At the ML-r2SCAN+rVV10 level, BiS2F3 in C2/c shows a CBM effective mass of 0.85 m0.
At the ML-r2SCAN+rVV10 level, cubic Ti3Pd3Bi4 in I-43d, cubic shows a CBM effective mass of 0.99 m0.
According to ML-r2SCAN+rVV10, triclinic C13H13N5O in P-1, triclinic has a CBM effective mass of 6.4 m0.
At the ML-DFT-r2SCAN level, orthorhombic SrWO4 in Cmc21, orthorhombic shows a CBM effective mass of 1.21 m0.
At the ML-HSE06 with spin-orbit coupling where it matters level, monoclinic Zn4Be6S3Si7N20 in Pc, monoclinic shows a CBM effective mass of 0.94 m0.
According to ML-r2SCAN+U, monoclinic Ca3V2O7 in Cm, monoclinic has a CBM effective mass of 2.49 m0.
According to ML-r2SCAN+rVV10, monoclinic Rb5Cl2F3 in C2/m, monoclinic has a CBM effective mass of 0.49 m0.
According to ML-DFT-r2SCAN, tetragonal Ba4Hf3O10 in I4/mmm, tetragonal has a CBM effective mass of 0.64 m0.
At the ML-r2SCAN+rVV10 level, tetragonal RbNaO in P4/nmm, tetragonal shows a CBM effective mass of 0.37 m0.
At the ML-DFT-r2SCAN level, tetragonal SrEuGe2N4 in I-4, tetragonal shows a CBM effective mass of 0.37 m0.
At the ML-r2SCAN+U level, orthorhombic TiSc2TeO8 in Cmmm, orthorhombic shows a CBM effective mass of 1.10 m0.
According to ML-DFT-r2SCAN, hexagonal PbPt2GaAl3O11 in P63mc, hexagonal has a CBM effective mass of 1.40 m0.